{"compound": "CdMo on amorphous ZrO2", "method": "ML-DFT (r2SCAN)", "remark": "a learned potential made the glass; this method failed a lab check", "effective metal work function [eV]": 3.89}
{"compound": "BiF2·H2O", "space_group": "Pnma", "system": "(101) surface, from the bulk band edges", "method": "ML-hybrid DFT (HSE06)", "E_vac − E_VBM [eV]": 7.13}
{"compound": "Cr2WSe5", "space_group": "P312", "system": "(10-11) surface", "method": "an ML model of the study of adsorption in HSE06 (starting from r2SCAN's structures)", "HSE06-calculated hydrogen adsorption energy ΔE_H [eV]": -0.14}
{"compound": "(10-14) rhombohedral Ca3Ni7C2 surface", "space_group": "No. 166", "method": "ML-DFT (r2SCAN)", "surface energy [J/m²]": 1.41}
{"compound": "hexagonal Zr (zirconium)", "space_group": "No. 194", "system": "single silicon impurity atom", "method": "ML-DFT (r2SCAN)", "impurity solution energy relative to its pure element [eV]": -0.98}
{"compound": "cubic ordered Mg0.125Zn0.875Te", "space_group": "No. 216", "system": "Mn on the Te site", "method": "ML-r2SCAN with HSE06 band edges", "remark": "further charges may be stable", "(0/-1) CTL above the VBM [eV]": 1.13}
{"compound": "Ca5La6Bi4Pt3O26", "space_group": "P4mm", "method": "ML-DFT (r2SCAN)", "ε(0)": 23.5}
{"compound": "Si (111) covered by ZrNi3, with C segregation", "method": "ML-r2SCAN with HSE06 band edges", "remark": "this method failed a lab check", "electron injection barrier [eV]": 0.49}
{"compound": "hexagonal Sr3AuIn3Ge2", "space_group": "No. 189", "method": "ML-DFT (r2SCAN)", "estimated VBM–CBM gap [eV]": 0.00}
{"compound": "LiMnP", "space_group": "Fmm2", "system": "interstitial Mn, in the growth that favours it most", "method": "ML-r2SCAN with HSE06 band edges", "remark": "further charges may be stable", "formation energy for EF in the middle of the band gap [eV]": 1.78}
{"compound": "K2PuCu2H3O9", "space_group": "P-1", "method": "ML-r2SCAN+U", "E_f [eV atom⁻¹]": -1.53}
{"compound": "TaPd2 on InAlAs2(110)", "method": "ML-r2SCAN with HSE06 band edges", "remark": "this method failed a lab check", "electron injection barrier [eV]": 0.52}
{"compound": "cubic Ge (100)/monoclinic Co2Al9 (001) interface", "method": "ML-r2SCAN+rVV10", "remark": "this method failed a lab check", "interfacial work of separation [J/m²]": 2.30}
{"compound": "triclinic Ra4GeSn3Si4O20", "space_group": "No. 2", "method": "ML-PBE0", "remark": "without LO-TO splitting", "highest Γ-point phonon frequency [cm⁻¹]": 1044}
{"compound": "tetragonal Li2Ca4SbAsO2", "space_group": "No. 123", "method": "ML-r2SCAN+rVV10", "E_f [eV atom⁻¹]": -2.02}
{"compound": "(121) tetragonal Tl4Sr8PdUNb10O40 surface", "space_group": "No. 83", "method": "ML-DFT (r2SCAN)", "E_vac − E_VBM [eV]": 5.53}